Estimates, from a fitted model

# ML-estimated volume per atom [Å³]; ML-estimated elastic modulus [GPa]
RbNb3VBr11: 27.5 29
Ca3.03Er0.97Bi3: 31.2 62
AuPO: 17.16 60
Al2Be2SiO7: 9.38 250
BaLa2CoTe5: 31.9 56
In0.2Ga0.8P: 21.3 120
CdH12C14N8O2: 10.70 17
NaH2NO2.7Se0.3 (P21/c, monoclinic): 11.26 30
TaC3Cl4O2F6: 18.23 15
SmTlMo2O8: 15.37 70
NiTe2H8C2N2O4: 12.79 21
LiAlS2: 19.69 60
Rb6O2NClF4: 23.5 22
Ho5Cr4Si14 (P21/c): 16.21 200
In4Co7As6: 15.67 130
Cl4Te5 (P21/m, monoclinic): 31.2 21